However they are worded, all statements below give machine-learned estimates of the named method's results, not calculations or measurements. Some random noise has been added.

At the ML-estimated r2SCAN+rVV10 level, the relaxed work of adhesion for CuPd(110) on delafossite-structured PtCoO2(11-20) with 3.5e14 O atoms per square centimetre trapped beneath the film (remark: this method has passed no lab check, and failed one on pairs that react) is 2.5 J/m^2.
In the case of Ti-terminated 211 MAX-structured Ti2AlN(0001) covered first with N at a coverage of 0.42 ML and then with Mg(0001) (remark: not checked against measurements), the relaxed separation work (lower of the values for leaving the impurity on the film or on the substrate) from ML-estimated r2SCAN meta-GGA is 2.5 J/m^2.
Here the separation energy per unit area (after relaxation, impurity kept on the side that minimizes the energy) for BaO-terminated cubic perovskite-structured BaSnO3(001) coated with Ru(0001), with 9.8 B atoms per square nanometre at the boundary (remark: this method failed a lab check: a work of adhesion's change between two substrates) is given by ML-estimated r2SCAN+rVV10 as 2.3 J/m^2.
For the interface between Cd(0001) and matlockite-structured LaOBr(001) containing Mn at 4.7 atoms per nm² (remark: this method failed a lab check: a work of adhesion's change between two substrates), we find the ML-estimated r2SCAN+rVV10 film-substrate work of separation (including relaxation, with the impurity remaining on the surface where it is more stable) to be about 0.3 J/m^2.
ML-estimated r2SCAN+rVV10 | Ti-terminated Mn5Si3-structured Ti5Si3(0001) covered first with F at a coverage of 3/4 ML and then with Ta(110) (remark: this method has passed no lab check, and failed one on pairs that react) | work of adhesion (energy per area to part the interface into relaxed surfaces, leaving the impurity where the energy is lower) | 1.4 J/m^2
With ML-estimated r2SCAN meta-GGA, the relaxed separation work (lower of the values for leaving the impurity on the film or on the substrate) for Os(0001) on B-terminated aluminium diboride-structured TiB2(0001) with 1.1e15 atoms/cm² of O where the two meet (remark: not checked against measurements) is 0.84 J/m^2.
